All results below come from a machine-learned surrogate that estimates what the named method would give; none is a calculation or measurement. Some random noise has been added.

Entry for the Na_i defect located at the Si(100)/TaAl3 boundary (remark: an idealized interface): ML-estimated r2SCAN segregation energy (negative when the best interface site is more stable than a site inside the semiconductor) = -0.1 eV.
Modelling a complex of the selenium-on-S substitution and an adsorbed manganese atom at nearest-neighbour separation in monolayer MoS2 with ML-estimated HSE06, one finds that the neutral-pair binding energy is 0.7 eV.
The predicted interfacial work of separation for the Sn(100)/CuAl2-structured Ni2B(101) boundary decorated with 7.5 atoms/nm² of boron (remark: not checked against measurements), using ML-estimated r2SCAN, is 1.2 J/m².
Applied to an interface between Ti and Si(110) containing the Zn_Si substitutional defect (remark: an idealized interface), ML-estimated r2SCAN gives the segregation energy per dopant atom as -1.7 eV.
What does ML-estimated r2SCAN give for the bulk-to-interface transfer energy (dopant energy at the best interface site minus that in the semiconductor) of the ZrMo2/Si(111) interface with a single manganese interstitial (remark: an idealized interface)? -3.0 eV.
